Mo (110)–NbC (110) interface by ML-r2SCAN+rVV10 (remark: this method failed a lab check) => ideal work of separation 5.06 J/m²
SrPtBa (2 1 0) surface (Pnma) by ML-r²SCAN => E_vac − EF 2.46 eV
TiHf7O16 (P2/m), temperature: 300 by ML-r²SCAN => directionally averaged lattice thermal conductivity κl at 300 K for a monoisotopic composition (Peierls–Boltzmann equation, r2SCAN) 6.8 W m⁻¹ K⁻¹
EuMn2Sb2 (P-3m1) by ML-r2SCAN+rVV10 => G-modulus 27.3 GPa